Estimates, from a fitted model

Columns: ML-estimated bandgap [eV]; ML-estimated rigidity [GPa]
YCa0.1Co0.9O3 is 1.4 97
SnTe0.99S0.01 (Pnma) is 0.27 20.8
AlSb0.9As0.1 is 1.6 31.7
ScCuCa0.0255Mg0.0045O2 is 3.9 48.4
Ge0.28Pb0.72Se is 0.34 21.9
Cr4 Eu1 Li3 O12 (#204) is 0.9 83
ZnSe0.07S0.93 is 3.4 32.6
Rb3Nb3Mo2W4O24 is 2.3 41.4
Cs2Rb2TcI8 is 1.4 4.77
Ca4NaGa5O12 is 4.5 38.6
ZnSe0.25S0.75 is 3.2 32.2
BiAgS0.15Se1.85 is 0.50 17.9
KNbTe2O7 is 3.7 27.5
Li0.5Si0.03Ge0.97Pb1.75S4 is 2.1 16.8
Zn0.9Mn0.1Ga2Te4 is 1.5 20.3
Ni0.23Co0.77Cr2O4 is 2.7 73
CsIn0.9W1.1O6 is 3.8 25.8
O1 Se2 Sr3 is 3.6 31.1
Ni1 P4 Sn4 is 0.55 40.3
Ga1 Ir1 S1 (#29) is 1.6 81
Cu7 I1 P1 Se5 is 1.5 20.5
Cu1.92Br0.0036N0.1764O0.9 is 2.4 15.5
Cu4BiAs3Se7 is 1.0 22.0
Cu3 K2 S2 is 2.2 13.2
spinel Mg(ScTe2)2 is 1.4 17.9
Al0.9Ga1.1HgSe4 is 2.2 21.3
Ba1 Bi2 S4 is 1.3 18.5
Rb1 Rh1 Se2 is 1.2 30.4
Cu1.222In5.187Se7.591 is 1.1 17.9
Si0.78Te0.2Pb0.22Se0.8 is 1.2 15.1
Ag12 Cl22 Te1 Zn3 is 2.9 6.9
Ga5Sb(PbS3)4 is 2.1 18.4